Machine-learning estimates, not calculations

Formula  Method  Remark  Work of separation W_sep [J/m2]
tetragonal Sn (101) deposited on orthorhombic HfSi2 (001)  estimated r2SCAN+rVV10  -  1.5
Ce(111) on BN(0001) (layered boron nitride structure)  estimated r2SCAN+rVV10  this method failed its lab check  0.3